According to ML-r²SCAN, RbK2AlF6 (P21/c) has a static dielectric constant κ of 6.41.

According to ML-PBEsol+U, BaC4O8 (R-3m) has a static dielectric constant κ of 5.75.

According to ML-r2SCAN and r2SCAN+rVV10, KTbCdTe3 (Cmcm) has a static dielectric constant κ of 12.9.

At the ML-r²SCAN level, K3PtH5 (P4/mbm) shows a static dielectric constant κ of 8.2.

At the ML-r2SCAN and r2SCAN+rVV10 level, KCeGeS4 (Pbcn) shows a static dielectric constant κ of 10.1.

According to ML-r²SCAN, Sr2Ca4Tm3Sb3O18 (P1) has a static dielectric constant κ of 17.5.

At the ML-r2SCAN+rVV10 and HSE06 level, NaYSn2Cl8 (P-1) shows a static dielectric constant κ of 15.5.

According to ML-HSE06+D3, AlB2As3 (F-43m) has a static dielectric constant κ of 9.9.

At the ML-r2SCANh level, NaMg4As3 (R-3m) shows a static dielectric constant κ of 16.8.

At the ML-r²SCAN level, Y3Al5O12 (Ia-3d) shows a static dielectric constant κ of 10.8.

According to ML-PBEsol+U, KBa7Fe2Ti3Sb3O24 (R3m) has a static dielectric constant κ of 47.8.

At the ML-HSE06 level, AgSbO3 (Cm) shows a static dielectric constant κ of 10.7.

According to ML-r2SCAN+U, with HSE06's ε∞, Ca2Cu(OH)6 (P21/c) has a static dielectric constant κ of 10.8.

At the ML-r2SCAN and r2SCAN+rVV10 level, BaCaMnS3 (Cmcm) shows a static dielectric constant κ of 11.2.

According to ML-r2SCANh, Gd2Zn6Br15Cl9 (I-42m) has a static dielectric constant κ of 6.6.

According to ML-r2SCAN+rVV10, HfScCrAg2S6 (P6322) has a static dielectric constant κ of 19.0.